Estimates for ideal, clean interfaces

1. ZnGeAs2(110)/Hf2N2S(0001) interface: ML-predicted r2SCAN+rVV10 work of separation 0.65 J/m²
2. Fm-3m Fe3Al(110) on P63/mmc Hf(10-11): ML-predicted r2SCAN+rVV10 work of separation 3.91 J/m²
3. VP(10-10)/SrHg(110) interface: ML-predicted r2SCAN+rVV10 work of separation 1.58 J/m²
4. Pt3Ge(101)/NbSi2(10-10) interface: ML-predicted r2SCAN+rVV10 work of separation 3.61 J/m²